Surrogate-model predictions

surrogate r²SCAN+rVV10 run on film of cubic SrF2(111) on rhombohedral KLaTe2(0001) finished: ideal work of separation = 0.14 J m-2
surrogate r²SCAN+rVV10 run on film of face-centered cubic Pd(100) on AlB2-type YbSi2(11-21) finished: ideal work of separation = 4.35 J m-2